# Approximate values from a learned model for possibly hypothetical materials

Formula & Symmetry & Case & Theory & Remark & Result \\
\hline
Ba3Sr9Sb4I6Br6 & P4/mmm & (101) surface & ML-r²SCAN & - & surface energy 0.3 J/m² \\
BaCa₂(CO₃)₂F₂ & Cmcm & vacant oxygen site, at the defect's most favorable μ limit & ML-r2SCAN with HSE06 band edges & further charges may be stable & formation energy with Fermi level in mid gap 1.9 eV \\
Zn3InGaO6 & R3m & Ge on In's site & ML-HSE & further charges may be stable & transition level above valence band (+1/0) 2.8 eV \\
SiO3 & P21/c & - & ML-r²SCAN & without LO-TO splitting & top optical phonon 1319 cm⁻¹ \\
amorphous germanium-arsenic-tellurium (21 at.% Ge, 23 at.% As and 56 at.% Te) & - & - & ML-r2SCAN+rVV10 & a learned potential made the glass & Young's modulus 21 GPa \\
Na₆MnTe₄ & P6₃mc & (101̄0) surface, from the bulk band edges & ML-r2SCAN+rVV10 & - & ionization potential 3.8 eV \\
SNb₂Zn₆ & P6/mmm & - & ML-r²SCAN & - & plasma frequency 3.3 eV \\
junction between Ge and AlₓGa₁₋ₓAs (x = 0.625) on ZnSe(110) & - & - & ML-HSE06 + SOC & this method failed a lab check & hole barrier from the first layer into the second 1.0 eV \\
Hf₃Al₉Zn₂GaCu₃ & Amm2 & - & ML-r²SCAN & - & shear modulus 73 GPa \\
Zr₅BiAs₂ & I4/mcm & - & ML-r²SCAN & - & shear modulus 69 GPa \\
amorphous (Si₀.₈₈Ge₀.₁₂)O₂ & - & - & ML-r2SCAN+rVV10 & a learned potential made the glass & density 2.4 g/cm³ \\
IrSn & P6/mmm & Ir and Sn on each other's sites, charge: 0 & ML-r²SCAN & - & energy to exchange two nearby atoms 3.2 eV \\